Estimates, from a fitted model

# ML-estimated highest zone-centre phonon frequency [cm⁻¹]
BaLaTaPtO6 is 802
NdAgS2 is 275
iodine trifluoride is 601
NdBaAsO is 401
BiP is 276
Si0.73Ge0.27 is 502
Nd2OS2 is 418
TmBr3 is 212
Mg0.98Pb0.02 is 268
Ca3DyRhO6 is 626
huntite-type PrFe3(BO3)4 is 1295
calcium peroxide is 897
KRb2MnW6C6 is 1001
Hg0.56Cd0.44S is 317
TlAlTe2 is 342
K3SnPd5 is 214
AgSbS3 is 376
Fe0.21Co0.79Sb2O4 is 732
Ti2Tl6Si3Cl26 is 577
CsAuS2 is 372
iridium tetrafluoride is 681
Gd0.05Ru0.95Se1.96 is 291
YbMn12 (space group Fm-3m) is 330
HfCr2O8 is 1016
TiMg0.05Fe0.95BiSrO6 is 738
Rb2AgBiF6 is 456
C6I4O2 is 1817
Mg2As1.4P0.6O7 is 1143
CIO4 is 1528
Li2.68Mn3Ni0.32O8 is 690
NaFeS2O8 is 1265
Gd2AuSn3 is 167